crystal	symmetry	system	theory	remark	result
rhombohedral CuAcO3	R-3c	-	ML-r2SCAN meta-GGA	without LO-TO splitting	maximum zone-center phonon frequency (no LO-TO splitting) 578 1/cm
triclinic Sn4TiO10	P-1	(011)-oriented surface	an ML model of the study of adsorption in HSE06+D4 (starting from r2SCAN's structures)	-	energy of adsorption of fluorine from D4-corrected HSE06 1.2 eV
monoclinic CuPr6La3Na2O18	P2/m	-	ML-r2SCAN meta-GGA	-	enthalpy of formation -3.0 eV per atom
PtGa2 contact on 6H-SiC(0001)	-	-	ML-r2SCAN with HSE06 band edges	this method failed a lab check	barrier height ΦBn 1.4 eV
Al0.375Ga0.625As0.6875Sb0.3125/In0.75Al0.25As on InP(001)	-	-	ML-HSE06 + SOC	this method failed a lab check	valence band offset of the first layer with respect to the second layer 0.2 eV
AgSbO3/LaScO3 on PbZr0.75Ti0.25O3(001)	-	-	an ML model of a dielectric-dependent hybrid + SOC	this method failed a lab check	conduction band offset of the second layer with respect to the first layer 3.9 eV
monoclinic GeS2O6	P21/c	C substitutional on O (CO)	ML-DD-RSH-CAM	further charges may be stable	ε(0/−) − Ev 5.1 eV
β-(Al0.25Ga0.75)2O3/β-AlIn0.5Ga0.5O3 interface, strained to β-Al1.5Ga0.5O3 (001)	-	-	an ML model of a dielectric-dependent hybrid + SOC	this method failed a lab check	valence band offset of the first layer with respect to the second layer -0.2 eV
monoclinic Ge2Si5As5	P2/m	-	ML-r2SCAN+rVV10	-	isotropic average of the lattice thermal conductivity tensor at room temperature without isotopic disorder (phonon Boltzmann equation, r2SCAN meta-GGA) 22 W/(m K)
PtAl2 contact on InGaAs2(001)	-	-	ML-r2SCAN meta-GGA	-	interfacial energy γ 0.9 J/m^2
Ti2AlC contact on Si(111), with P segregation	-	-	ML-r2SCAN with HSE06 band edges	this method failed a lab check	barrier height ΦBn 0.3 eV
AlGaN (Al fraction 0.5)/CdZnO (Cd fraction 0.1875) interface, strained to ZnO (10−10)	-	-	ML-HSE06 + SOC	this method failed a lab check	valence band offset of the first layer with respect to the second layer -0.3 eV
BaCo3Cu2	P6/mmm	(30-31) surface	ML-RPBE	-	E_vac − EF 3.0 eV
InP/In0.125Ga0.875As on InP(110)	-	-	ML-HSE06 + SOC	this method failed a lab check	valence band offset of the first layer with respect to the second layer -0.5 eV
orthorhombic ordered Hg0.75Zn0.25Te	Immm	-	ML-r2SCAN+rVV10	-	enthalpy of formation -0.2 eV per atom
amorphous Ge34Si21Te45	-	-	an ML model of a learned potential	-	ρ 4.7 g/cm³
amorphous La2O3–SiO2–Y2O3 (58.4 mol% La2O3, 40 mol% SiO2, 1.6 mol% Y2O3)	-	-	an ML model of a learned potential	-	ρ 5.4 g/cm³
AgAuRu2Se5	Pc	-	ML-r2SCAN+rVV10	-	predicted band gap 0.0 eV
orthorhombic InScGdSbS6	Pbcm	(010)-oriented surface, from the bulk band edges	ML-r2SCAN+rVV10	-	ionization potential 6.0 eV
Co host with O solute at T = 750 K	-	-	ML-r2SCAN meta-GGA	-	GB segregation free energy -1.0 eV
hexagonal CuV3C2	P63/mmc	(10-10)-oriented surface	an ML model of the study of adsorption in HSE06+D4 (starting from r2SCAN's structures)	-	energy of adsorption of hydrogen from D4-corrected HSE06 -0.8 eV
tetragonal CrCa8Sr23O32	P4/mmm	-	ML-r2SCAN+D4	-	enthalpy of formation -3.0 eV per atom
amorphous Ag58Sb12Se30 (at.%)	-	-	ML-r2SCAN+rVV10	a learned potential made the glass	ρ 7.7 g/cm³
Ba11Ta3O18	P-3	-	ML-r2SCAN meta-GGA	-	modulus of rigidity 37 GPa